Machine-learned estimates follow: all values approximate what the named method would give, and none is a calculation or measurement. Some random noise has been added.

What does ML-predicted r2SCAN give for the interface segregation energy (referenced to the dopant inside the semiconductor, negative if the best interface site attracts it) of an extra W atom between lattice sites at an interface site in the RhIn (relaxed from COD 1539275)/Si(001) stack (remark: an idealized interface)? -2.3 eV.
In ML-predicted r2SCAN+rVV10, the work of separation after relaxation associated with the Mg(0001)/rhombohedral MoB2-type MoB2(10-14) stack with 8.6e14 N atoms per square centimetre between the layers (remark: this method has passed no lab check, and failed one on pairs that react) is 2.5 J/m2.
In the case of Ru at an interstitial site at the buried interface of AuAl2 (fluorite type)-covered Si(001) (remark: an idealized interface), the interfacial dopant segregation energy from ML-predicted r2SCAN is -2.6 eV.
[ML-predicted r2SCAN] The relaxed work of adhesion for the Sn(100)/MoB2(10-14) (rhombohedral MoB2 structure) interface with 1.4e15 N atoms per square centimetre (remark: not checked against measurements) is 0.8 J/m2.
Note that the ML-predicted HSE06 interstitial detachment energy (cost of moving the added interstitial far from the cluster, all species neutral) for Si (Fd-3m) containing the Cl_i defect attached to the vacancy-dopant cluster C4V is 3.3 eV.
Our ML-predicted r2SCAN+rVV10 estimate of the relaxed separation energy per unit area for the Ir(111)/OsB2(110) (ruthenium diboride structure) interface with O at a dose of 6.0e14 cm^-2 (remark: this method has passed no lab check, and failed one on pairs that react) is 1.96 J/m².
For the best-site segregation energy (interface minus semiconductor interior) of an extra Mn atom between lattice sites sitting between the PdGe film and the Ge(001) surface (remark: an idealized interface), ML-predicted r2SCAN yields -2.3 eV.
With the ML-predicted HSE06 functional, the neutral-pair binding energy (positive when the pair is more stable than its separate neutral parts) for the 1NN complex of substitutional Br with a single Zr atom replacing Si in silicon works out to about 2.00 eV.
What does ML-predicted HSE06 give for the pair binding energy (energy of the isolated neutral defects minus that of the neutral pair) of zinc-blende ZnS containing the Si-on-S substitution and substitutional Se on the S site as nearest neighbours? 0.5 eV.
